According to ML-r²SCAN+rVV10, aluminum(111) bonded to tantalum(V) nitride (110) (pseudobrookite structure) (remark: this method failed a lab check) has a wetting angle of 66 degrees.
According to ML-r²SCAN+rVV10, calcium gallium telluride (CaGa4Te7) (Pc) has a Young's modulus (Y) of 28.3 GPa.